Crystal, Symmetry, Functional, Remark, Size of the spin polarisation at Fermi level [%]
ErScNi, Pm, ML-r²SCAN, 4f moments left out, 3.7